Surrogate-model predictions

According to ML-predicted r2SCAN+rVV10, cubic ZnTe(100) with a cubic FeNi3(111) overlayer (remark: this method failed a lab check: work of separation) has a work of separation W_sep of 1.6 J m⁻².